Machine-learning estimates:

Calculations on the Bi3InMn2S8 (100) surface (C2/m) (from the bulk band edges) with ML-HSE06 hybrid DFT yield an ionization energy of 5.47 eV.
Calculations on the Ba2ThSe2S2 (105) surface (I4/mmm) (from the bulk band edges) with ML-r2SCAN+rVV10 yield an ionization energy of 5.08 eV.